# Properties predicted by machine learning for materials that may not exist (not first-principles results)

Task: estimate the ML-r2SCAN+rVV10 result for Au2MnAlS4 (I-42m) (remark: without LO-TO splitting).
Answer: ω_max(Γ) 435 1/cm

Q: What does ML-r2SCAN+rVV10 give for Sr5H2S5F3 (R-3m) (remark: without LO-TO splitting)?
A: The ω_max(Γ) is 2424 1/cm.

Q: What does ML-r2SCAN+U give for MoSi2O7 (Cccm) (remark: without LO-TO splitting)?
A: The ω_max(Γ) is 1213 1/cm.

Task: estimate the ML-r2SCANh result for nickel(IV) oxide (C2/c) (remark: without LO-TO splitting).
Answer: ω_max(Γ) 772 1/cm

Q: What does ML-r2SCAN+U give for InVF4 (C2/m) (remark: without LO-TO splitting)?
A: The ω_max(Γ) is 546 1/cm.

Task: estimate the ML-r2SCAN+U result for Hf3Mn5O2F21 (P21) (remark: without LO-TO splitting).
Answer: ω_max(Γ) 765 1/cm

Q: What does ML-r²SCAN give for YCu2Si2 (I4/mmm) (remark: without LO-TO splitting)?
A: The ω_max(Γ) is 447 1/cm.

Task: estimate the ML-r²SCAN result for Sr7NiSn8O24 (Pm) (remark: without LO-TO splitting).
Answer: ω_max(Γ) 756 1/cm